Pd4Ni3Al (space group P-3m1, trigonal) by ML-r2SCAN meta-GGA -> estimated band gap 0.00 eV
Ba10CaCl2F20 (space group I4/mmm, tetragonal) by ML-r2SCAN meta-GGA -> static εr 9.1
Na2Si2O5 (space group Ccc2, orthorhombic) by ML-r2SCAN meta-GGA -> Tr(κL)/3 of the isotopically pure material at 300 K (BTE, r2SCAN functional) 3.4 W m⁻¹ K⁻¹
orthorhombic Gd3NbO7 (010) covered by cubic YMg (100) by ML-r2SCAN+rVV10 with HSE06 band edges (remark: this method failed a lab check; 4f levels left out) -> Schottky barrier height for electrons 0.54 eV
GaN (0001) covered by NiGa by ML-r2SCAN with HSE06 band edges (remark: this method failed a lab check) -> Schottky barrier height for electrons 1.20 eV
bilayer of Pd2SbS2 by ML-r2SCAN+rVV10 (remark: this method failed a lab check) -> work of separation W_sep 0.557 J m⁻²
a-HfAlScMgOx (Hf:Al:Sc:Mg = 63:20:11:6) by ML-r2SCAN+rVV10 (remark: a learned potential made the glass) -> ΔE_form -3.62 eV per atom
AcTh2NbO8 (space group I-42m) by ML-r2SCAN meta-GGA -> G 45.5 GPa
InBi3O6 (space group P-1), at 300 K by ML-r2SCAN meta-GGA -> lattice contribution to thermal conductivity in the isotopically pure limit 1.65 W m⁻¹ K⁻¹
amorphous SiO2/HfO2 stack with an oxide layer whose cations are 75% vanadium and 25% beryllium by ML-r2SCAN meta-GGA (remark: a learned potential made the glass; this method failed a lab check; the HfO2 is largely crystalline) -> gate threshold voltage shift -0.088 V
Fr2NaScI6(311) slab (space group Fm-3m, cubic) by an ML model of the study of adsorption in HSE06+D4 (starting from r2SCAN+rVV10's structures) -> ΔE_ads(CO) at the HSE06-D4 level -0.43 eV
a-Mg0.6Al0.4O1.2/4H-SiC by ML-r2SCAN with hybrid band edges (remark: a learned potential made the glass; this method failed a lab check) -> electron tunneling barrier 0.41 eV
FrBe4Fe3 (space group P4/mmm, tetragonal) by ML-r2SCAN meta-GGA -> formation energy 0.24 eV per atom
SrLa2O4 (space group Pnma, orthorhombic), O_i diffusion, ion charge: -2, path: the easiest by ML-HSE06 on a learned potential's paths -> migration barrier Em 0.83 eV
SrZr0.25Hf0.75O3–KTa0.25Nb0.75O3 heterointerface, (001) orientation, at the in-plane lattice constant of KTaO3 by an ML model of a dielectric-dependent hybrid with spin–orbit coupling (remark: this method failed a lab check) -> band offset CBM(KTa0.25Nb0.75O3) − CBM(SrZr0.25Hf0.75O3) -2.82 eV
MgNb6O16 (space group Cm, monoclinic) by ML-r2SCAN meta-GGA -> estimated band gap 2.67 eV